Machine-learning estimates, not calculations

ML-predicted HSE06 gives Cl on C's site next to Cl on C's site in 4H-SiC (P63mc) (remark: shallow levels aren't counted) a (+1/0) level relative to the valence band maximum of 2.39 eV.
surrogate HSE06 gives Te replacing O paired with the H interstitial (Te(O)–H(i)) in monoclinic hafnium oxide (#14) (remark: shallow levels aren't counted) a (+7/+5) level relative to the valence band maximum of 0.68 eV.
ML-HSE06 gives Be replacing Si paired with a vacancy on the O sublattice (Be(Si)–V(O)) in α-quartz silica (remark: shallow levels aren't counted) a (-1/-2) level relative to the valence band maximum of 5.62 eV.